Calculated results with some random noise added

approximate HSE06 predicts that an empty Mg lattice site next to Li occupying one Mg site in rock-salt MgO has a fixed-charge binding energy (q = -1) of 0.51 eV. approximate HSE06 predicts that a nitrogen vacancy beside a B_Si substitution in β-Si3N4 has a binding energy (positive if they attract) (B_Si(-1) + v_N(+3) → B_Si–v_N(+2)) of 4.01 eV. approximate HSE06 predicts that the Sr-on-Hf substitution adjacent to Sn substituting for Hf in monoclinic HfO2 in P21/c (remark: some electrons of Sn_Hf–Sr_Hf(-4) may be the host's own) has a binding energy evaluated at the conduction band's bottom of -0.53 eV. approximate HSE06 predicts that the nearest-neighbour pair of one O atom in place of a host C atom and the Be_Si substitutional defect in 4H-SiC in P63mc has a binding energy (positive if they attract) (Be_Si(-2) + O_C(+2) → Be_Si–O_C(0)) of 3.44 eV. approximate HSE06 predicts that Si substituting for Ga adjacent to the H interstitial in beta-Ga2O3 in C2/m has a binding energy (positive if they attract) (Si_Ga(+1) + H_i(+1) → Si_Ga–H_i(+2)) of 0 eV. approximate HSE06 gives one As atom in place of a host Ga atom in the first coordination shell of the Sn-on-Ga substitution in zinc-blende GaAs in F-43m a binding energy (positive if they attract) (As_Ga(0) + Sn_Ga(+1) → As_Ga–Sn_Ga(+1)) of -0.23 eV. approximate HSE06 gives the C_N substitutional defect adjacent to substitutional Y on the Al site in wurtzite AlN in P63mc a binding energy of the -1 complex of -0.38 eV. approximate HSE06 predicts that an Al_Zn substitution paired with Si substituting for Zn in wurtzite ZnO has a binding energy (positive if they attract) (between neutral defects) of -0.97 eV. approximate HSE06 predicts that one Te atom in place of a host As atom adjacent to Zn at a site normally held by Ga in In0.5Ga0.5As, with In and Ga in alternate (001) planes (the real alloy is mostly random) has a binding energy (positive if they attract) (between neutral defects) of 1.06 eV. approximate HSE06 predicts that gallium substituting for silicon paired with interstitial manganese in Si-I has a binding energy (positive if they attract) (between neutral defects) of 1.85 eV. approximate HSE06 predicts that the V_Y defect next to H at an interstitial site in bixbyite Y2O3 has a fixed-charge binding energy (q = -4) of -0.99 eV. approximate HSE06 predicts that substitutional Mg on the B site and interstitial H side by side in cubic BN has a binding energy in the neutral charge state of 5.04 eV. approximate HSE06 gives a complex of sulfur on the phosphorus site and tellurium at a phosphorus site in zinc-blende GaP in F-43m (remark: the host may rearrange around S_P–Te_P(0)) an energy lowering upon pairing, S_P(+1) + Te_P(+1) + 2 e⁻ → S_P–Te_P(0) of 0.94 eV. approximate HSE06 predicts that the 1NN complex of the Li interstitial with one Hf atom in place of a host Si atom in α-quartz SiO2 has a reaction energy gain for Hf_Si(0) + Li_i(+1) → Hf_Si–Li_i(+1) of -0.16 eV. approximate HSE06 gives the nearest-neighbour configuration of Be substituting for Ga and substitutional Zn on the Ga site in wurtzite GaN a Fermi-level-dependent binding energy at mid-gap of -0.48 eV. approximate HSE06 predicts that W occupying one In site adjacent to Si occupying one In site in c-In2O3 has a binding energy of the +4 complex of -0.04 eV. approximate HSE06 gives Al occupying one C site next to N occupying one C site in diamond a pair binding energy at total charge +1 of 2.66 eV. approximate HSE06 gives one F atom in place of a host O atom next to substitutional N on the O site in InGaZnO4 in P2/m (an ordered alloy) a pair binding energy (F_O(+1) + N_O(-1) → F_O–N_O(0)) of -0.03 eV. approximate HSE06 gives Ti on the Hf site next to a vacancy on the O site in hafnon, HfSiO4 a fixed-charge binding energy for Ti_Hf(0) + v_O(+1) → Ti_Hf–v_O(+1) of 0.72 eV. approximate HSE06 gives the first-neighbour pair formed by a single Al atom replacing Zr and F at a site normally held by O in HfZrO4 in Pc (an ordered alloy) a complex binding energy for total charge -2 of 0.25 eV. approximate HSE06 gives a S_Ge substitution next to substitutional Si on the Ge sublattice in diamond-cubic Ge in Fd-3m a reaction energy gain for S_Ge(0) + Si_Ge(0) → S_Ge–Si_Ge(0) of -0.13 eV. approximate HSE06 predicts that Mg on Al's site next to Zn on Al's site in alpha-Al2O3 in R-3c has a neutral-state association energy of 0.02 eV. approximate HSE06 gives a single Cl atom replacing O directly beside the Al-on-Zr substitution in monoclinic ZrO2 (remark: the host may rearrange around Al_Zr–Cl_O(+4); the host may rearrange around Al_Zr(+1); the host may rearrange around Cl_O(+3)) a complex binding energy, Al_Zr(+1) + Cl_O(+3) → Al_Zr–Cl_O(+4) of 2.05 eV. approximate HSE06 gives the first-neighbour pair formed by N at a site normally held by Te and Cl on the Te sublattice in ZnTe in F-43m (remark: the host may rearrange around Cl_Te–N_Te(-2); the host may rearrange around Cl_Te(-1)) a fixed-charge binding energy (q = -2) of -0.14 eV.